Estimated by a model fitted to DFT

Compound	Space group	Case	Method	Result
α-Ge	-	lithium-phosphorus pair (Liᵢ–P_Ge)	estimated HSE06 hybrid DFT	binding energy (positive if they attract) (between neutral defects) 0.02 eV
ferroelectric orthorhombic HfO₂	-	tantalum-scandium pair (Ta_Hf–Sc_Hf)	estimated HSE06 hybrid DFT	binding energy (positive if they attract) (Sc_Hf(0) + Ta_Hf(+1) → Sc_Hf–Ta_Hf(+1)) 0.1 eV
C	Fd-3m	vacancy of C next to interstitial Li	ML-predicted HSE06 hybrid DFT	binding energy (positive if they attract) (v_C(0) + Li_i(+1) → v_C–Li_i(+1)) 3.34 eV
alpha-quartz GeO₂	P3₁21	chlorine-carbon pair (Cl_O–C_O)	ML-estimated HSE06 hybrid DFT	binding energy (positive if they attract) (C_O(+3) + Cl_O(+1) → C_O–Cl_O(+4)) -1.05 eV
wurtzite AlN	P63mc	La on Al's site next to interstitial H	surrogate HSE06 hybrid DFT	binding energy (positive if they attract) (Fermi level at mid-gap) 0.87 eV
β-Ga2O3	C2/m	Si on Ga's site next to Si on Ga's site	ML-HSE06 hybrid DFT	binding energy (positive if they attract) (between neutral defects) -0.3 eV
wurtzite ZnO	-	indium-carbon pair (In_Zn–C_Zn)	ML-HSE06 hybrid DFT	binding energy (positive if they attract) (between neutral defects) 0.49 eV
α-GaN	-	titanium-lithium pair (Ti_Ga–Li_Ga)	ML-HSE06 hybrid DFT	binding energy (positive if they attract) (between neutral defects) 3.07 eV
theta-Al₂O₃	-	zinc-arsenic pair (Zn_Al–As_O)	ML-predicted HSE06 hybrid DFT	binding energy (positive if they attract) (between neutral defects) 2.52 eV
Si₂N₂O	Cmc2₁	gallium-aluminum pair (Ga_Si–Al_Si)	estimated HSE06 hybrid DFT	binding energy (positive if they attract) (Al_Si(0) + Ga_Si(0) → Al_Si–Ga_Si(0)) 0.4 eV
diamond cubic Si	Fd-3m	gold-silver pair (Au_Si–Ag_Si)	ML-HSE06 hybrid DFT	binding energy (positive if they attract) (Ag_Si(0) + Au_Si(-1) → Ag_Si–Au_Si(-1)) 1.71 eV
anatase (TiO₂)	-	titanium-beryllium pair (Tiᵢ–Be_Ti)	ML-estimated HSE06 hybrid DFT	binding energy (positive if they attract) (Fermi level at the conduction band's bottom) 1.53 eV
zincblende GaAs	-	lithium-yttrium pair (Liᵢ–Y_Ga)	ML-estimated HSE06 hybrid DFT	binding energy (positive if they attract) (between neutral defects) 0.1 eV
hexagonal La2O3	P-3m1	As on O's site next to In on La's site	surrogate HSE06 hybrid DFT	binding energy (positive if they attract) (As_O(-1) + In_La(0) → As_O–In_La(-1)) 1.03 eV
IGZO	P2/m	complex of an interstitial cobalt atom and substitutional boron on the zinc site, ordered alloy phase	ML-HSE06 hybrid DFT	binding energy (positive if they attract) (B_Zn(+1) + Co_i(+1) → B_Zn–Co_i(+2)) 0.2 eV
C-type Y₂O₃	-	vacancy-iron pair (Vac_O–Fe_Y)	ML-predicted HSE06 hybrid DFT	binding energy (positive if they attract) (between neutral defects) 2.08 eV
zinc telluride (ZnTe)	F-43m	sodium-chlorine pair (Na_Zn–Cl_Te)	estimated HSE06 hybrid DFT	binding energy (positive if they attract) (Fermi level at mid-gap) 1.02 eV
ceria (CeO2)	Fm-3m	Li on Ce's site next to Sc on Ce's site	ML-predicted HSE06 hybrid DFT	binding energy (positive if they attract) (between neutral defects) 1.01 eV
tungstenite (WS₂)	P6₃/mmc	chromium-oxygen pair (Crᵢ–O_S)	ML-predicted HSE06 hybrid DFT	binding energy (positive if they attract) (O_S(0) + Cr_i(+1) → O_S–Cr_i(+1)) 0.09 eV
BN	F-43m	Nb on B's site next to interstitial O	ML-HSE06 hybrid DFT	binding energy (positive if they attract) (Nb_B(0) + O_i(0) → Nb_B–O_i(0)) 2.7 eV
2H-MoS₂	P6₃/mmc	tungsten-hafnium pair (W_Mo–Hf_Mo)	ML-HSE06 hybrid DFT	binding energy (positive if they attract) (Hf_Mo(-1) + W_Mo(0) → Hf_Mo–W_Mo(-1)) -0.05 eV
rhombohedral LaAlO3	R-3c	Re on Al's site next to interstitial Co	ML-HSE06 hybrid DFT	binding energy (positive if they attract) (Re_Al(0) + Co_i(0) → Re_Al–Co_i(0)) 0.77 eV
quartz (SiO₂)	P3₂21	sodium-nitrogen pair (Naᵢ–Nᵢ)	ML-predicted HSE06 hybrid DFT	binding energy (positive if they attract) (between neutral defects) 5.21 eV
hafnium zirconium oxide (HfZrO₄)	Pc	lithium-titanium pair (Liᵢ–Ti_Zr), ordered arrangement of the alloy atoms	surrogate HSE06 hybrid DFT	binding energy (positive if they attract) (Ti_Zr(+1) + Li_i(+1) → Ti_Zr–Li_i(+2)) 0.27 eV